Surrogate-model predictions for materials that may not exist (not simulated directly)

ML-DFT (r2SCAN) gives LaMg$_6$Zn$_4$ in P$\bar{6}$m2, no. 187 a v$_m$ of 3.28 km s⁻¹.
ML-r²SCAN+rVV10 gives Ga$_2$S$_3$ (gallium(III) sulfide) in Imm2, no. 44 a v$_m$ of 2.94 km s⁻¹.
ML-DFT (r2SCAN) predicts that DyAuTl2 in P3 has a v$_m$ of 1.44 km s⁻¹.
ML-r²SCAN+U predicts that Lu$_4$GeMo$_3$O$_{14}$ in R3, no. 146 has a v$_m$ of 3.62 km s⁻¹.
ML-DFT (r2SCAN) gives NaPtTe$_2$ in Fm$\bar{3}$m, no. 225 a v$_m$ of 1.70 km s⁻¹.
ML-DFT (r2SCAN) gives Mg$_3$Pt$_2$Ge$_4$ in C2/m, no. 12 a v$_m$ of 2.12 km s⁻¹.
ML-r²SCAN+rVV10 predicts that ordered In$_{0.75}$Ga$_{0.25}$Se$_{0.25}$S$_{0.75}$ in P2$_1$/m, no. 11 has a v$_m$ of 2.10 km s⁻¹.
ML-DFT (r2SCAN) predicts that La$_{14}$Y$_7$Zn$_{16}$Ga$_{16}$Cu$_7$ in P$\bar{4}$m2, no. 115 has a v$_m$ of 2.69 km s⁻¹.
ML-DFT (r2SCAN) predicts that ordered Ti$_2$CTe$_{0.5}$Se$_{0.5}$ in P$\bar{6}$m2, no. 187 has a v$_m$ of 4.74 km s⁻¹.
ML-DFT (r2SCAN) predicts that Sc2Ni2Ge in C2/c has a v$_m$ of 2.99 km s⁻¹.
ML-DFT (r2SCAN) predicts that CuNb$_4$S$_8$ in F$\bar{4}$3m, no. 216 has a v$_m$ of 3.14 km s⁻¹.
ML-DFT (r2SCAN) predicts that SrYMg$_3$ScAlPd$_4$ in P2$_1$/m, no. 11 has a v$_m$ of 2.21 km s⁻¹.
ML-r²SCAN+rVV10 predicts that PdPtHg$_2$Bi$_2$ in P$\bar{1}$, no. 2 has a v$_m$ of 1.37 km s⁻¹.
ML-DFT (r2SCAN) predicts that Ta$_2$AuAs in P2$_1$/m, no. 11 has a v$_m$ of 2.28 km s⁻¹.
ML-DFT (r2SCAN) gives SrSc2Ga3 in P4/mmm a v$_m$ of 2.80 km s⁻¹.
ML-DFT (r2SCAN) predicts that La2As3Ni2 in Cmmm has a v$_m$ of 2.86 km s⁻¹.
ML-DFT (r2SCAN) predicts that CaRhPdSn2 in P4/nmm has a v$_m$ of 2.21 km s⁻¹.
ML-DFT (r2SCAN) predicts that V$_2$Ni$_5$Ir$_2$ in P$\bar{1}$, no. 2 has a v$_m$ of 3.25 km s⁻¹.
ML-DFT (r2SCAN) predicts that InAsO$_4$ (indium arsenate) in Cmmm, no. 65 has a v$_m$ of 4.28 km s⁻¹.
ML-DFT (r2SCAN) gives YZr3Ni3B4Ir in P42/mmc a v$_m$ of 3.94 km s⁻¹.
ML-DFT (r2SCAN) gives La$_2$Rh$_4$AlGe$_3$ in P$\bar{4}$m2, no. 115 a v$_m$ of 2.42 km s⁻¹.
ML-DFT (r2SCAN) predicts that La$_6$IrSn$_2$ in Fm$\bar{3}$m, no. 225 has a v$_m$ of 1.94 km s⁻¹.
ML-DFT (r2SCAN) gives Zr$_2$PtV in P2$_1$/m, no. 11 a v$_m$ of 2.51 km s⁻¹.
ML-DFT (r2SCAN) predicts that VRuC$_2$ in R$\bar{3}$m, no. 166 has a v$_m$ of 5.40 km s⁻¹.